{"compound": "YbMo2Cu4", "space_group": "I4/mmm, tetragonal", "method": "ML-r2SCAN", "rigidity modulus [GPa]": 62}
{"compound": "GaAlF6", "space_group": "Fm-3m, cubic", "method": "ML-r2SCAN", "heat of formation [eV/atom]": -3.37}
{"compound": "Ba3ZnAl4", "space_group": "Pmmn, orthorhombic", "method": "ML-r²SCAN+rVV10", "estimated E_gap [eV]": 0.00}
{"compound": "Ba4CaGa3O12", "space_group": "Cmc21, orthorhombic", "method": "ML-r2SCAN", "heat of formation [eV/atom]": -2.40}
{"compound": "amorphous Ca–Ga (70 at.% Ca and 30 at.% Ga)", "method": "ML-r2SCAN", "remark": "a learned potential made the glass", "formation energy E_f [eV/atom]": -0.13}
{"compound": "film of YSb on AlGaN2(10-10)", "method": "ML-r²SCAN with HSE06 band edges", "remark": "this method failed a lab check", "barrier height Φ_Bn [eV]": 1.79}
{"compound": "α2-Ti3Al(0001) grown on CsCl-type PrHg(110)", "method": "ML-r²SCAN+rVV10", "remark": "this method failed a lab check", "work per unit area to separate the interface into two free surfaces [J/m²]": 2.64}
{"compound": "MnZnF4", "space_group": "Pnc2", "method": "ML-r²SCAN+U", "heat of formation [eV/atom]": -2.79}
{"compound": "NaH3As2O7", "space_group": "C2/m, monoclinic", "method": "ML-r2SCAN", "rigidity modulus [GPa]": 22.5}
{"compound": "HgGeTe2", "space_group": "Pmc21", "method": "ML-r²SCAN+rVV10", "estimated E_gap [eV]": 0.21}
{"compound": "(011)-oriented Fe6CuIn5 surface", "space_group": "Fddd, orthorhombic", "method": "ML-r2SCAN", "energy of adsorption of CO (r²SCAN meta-GGA) [eV]": -1.65}
{"compound": "KTe2O6", "space_group": "Cmmm, orthorhombic", "method": "ML-r2SCAN", "estimated E_gap [eV]": 0.00}
{"compound": "Ba13Sn2Ge2Bi3", "space_group": "C2, monoclinic", "method": "ML-HSE06", "estimated E_gap [eV]": 0.00}
{"compound": "Sc4HfFe5", "space_group": "Immm, orthorhombic", "system": "neutral vacancy on the Hf sublattice, at the Hf-rich extreme", "method": "ML-r2SCAN", "ΔE_f [eV]": 2.72}
{"compound": "VPd5Te", "space_group": "P4/mmm, tetragonal", "method": "ML-r2SCAN", "rigidity modulus [GPa]": 46.4}
{"compound": "film of PdSi on c-BN(110)", "method": "ML-r2SCAN", "specific interfacial energy [J/m²]": 3.60}